- glassy tellurium magnesium oxide (Te0.5Mg0.5O1.5): ML-r2SCAN+rVV10 (remark: a learned potential made the glass) elastic modulus (E) 65 GPa
- glassy Ge-Si-Se (40 at.% Si and 16 at.% Se, balance Ge): ML-r2SCAN+rVV10 (remark: a learned potential made the glass) elastic modulus (E) 81 GPa
- glassy ZrLaON (30.4 at.% Zr, 7.1 at.% La, 44.3 at.% O and 18.1 at.% N): ML-r2SCAN+rVV10 (remark: a learned potential made the glass) elastic modulus (E) 128 GPa
- a-Fe-Co-Zr (14 at.% Co and 6 at.% Zr, balance Fe): ML-DFT (r2SCAN) (remark: a learned potential made the glass; the modulus is about 15% above a fully relaxed glass's) elastic modulus (E) 144 GPa
- amorphous Hf76Al24 oxynitride with 37% N: ML-r2SCAN+rVV10 (remark: a learned potential made the glass) elastic modulus (E) 166 GPa
- glassy zinc tantalum oxide (Zn0.8Ta0.2O1.3): ML-r2SCAN+rVV10 (remark: a learned potential made the glass) elastic modulus (E) 91 GPa
- amorphous Fe45Ni23B26Zr6: ML-DFT (r2SCAN) (remark: a learned potential made the glass; the modulus is about 15% above a fully relaxed glass's) elastic modulus (E) 168 GPa
- glassy lanthanum zirconium oxide (La0.85Zr0.15O1.575): ML-r2SCAN+rVV10 (remark: a learned potential made the glass) elastic modulus (E) 84 GPa